Crystal  Functional  Remark  Young's modulus [GPa]
silicon germanium bismuth niobium oxide glass (Ge/(Si+Ge+Bi+Nb) = 0.37, Bi/(Si+Ge+Bi+Nb) = 0.13, Nb/(Si+Ge+Bi+Nb) = 0.06)  ML-r2SCAN+rVV10  a learned potential made the glass  51